Estimated by a model fitted to DFT

Within surrogate r2SCAN+rVV10, I41/amd Sn(100) on Cmcm TiSi2(010) is found to have a work of separation (WoS) of 2.05 J m-2.

Within surrogate r2SCAN+rVV10, Cr$_3$Si(100) with a Cu$_3$Au(111) overlayer is found to have a work of separation (WoS) of 3.4 J m-2.

Within surrogate r2SCAN+rVV10, CuAlSe$_2$(101) with a Ca$_2$SnO$_4$(111) overlayer is found to have a work of separation (WoS) of 1.39 J m-2.

Within surrogate r2SCAN+rVV10, HoTl(110) with a TiRu(111) overlayer is found to have a work of separation (WoS) of 3.47 J m-2.